Output of a DFT surrogate for possibly hypothetical materials.

| Crystal | Space group | Theory | States at Fermi level [per eV per atom] |
|---|---|---|---|
| trigonal ordered Mg0.5Zn0.5RhGa | P-3m1, no. 164 | ML-r²SCAN | 0.314 |
| tetragonal Ba2Ni4Ag3Sb | P-4m2, no. 115 | ML-r²SCAN | 0.60 |
| cubic Na2NiCuH6 | Fm-3m, no. 225 | ML-r²SCAN | 0.127 |
| Sc5Ni2Ir | I4/mcm | ML-r²SCAN | 0.92 |